Output of a DFT surrogate for real and hypothetical materials (not simulated directly):

When the (110) surface of SbZr₃ [P4₂/n] is calculated with ML-DFT (PBEsol), the surface formation energy is 1.53 J/m².
We ran ML-r2SCAN+rVV10 on the (100) surface of Al2Cd20Ga3P15 [P21] and found that its surface formation energy is 0.72 J/m².
We ran ML-r2SCAN meta-GGA on the (10-10) surface of CaLa2Mg6 [P6/mmm] and found that its surface formation energy is 0.82 J/m².
We ran ML-r2SCAN meta-GGA on the (116) surface of Al₅Ba₄InO₁₆W [I4̄m2] and found that its surface formation energy is 1.17 J/m².
When the (010) surface of Y3Se [Cmcm] is calculated with ML-r2SCAN meta-GGA, the surface formation energy is 0.94 J/m².
We ran ML-r2SCAN meta-GGA on the (110) surface of Bi₃C₅Hf₃O [Cm] and found that its surface formation energy is 0.94 J/m².
When the (101) surface of K3V2AsO8 [P1] is calculated with ML-r2SCAN+rVV10, the surface formation energy is 0.41 J/m².
We ran ML-r2SCAN meta-GGA on the (301̄) surface of La₂N₂Sc [C2/m] and found that its surface formation energy is 0.82 J/m².